These calculated values have been blurred a little, so none is exact

BN, Fe in interstitial configuration with charge +1, hexagonal, unpaired electrons: 3
functional: approximate r2SCAN
migration enthalpy (within the (0 0 1) plane): 0.21 eV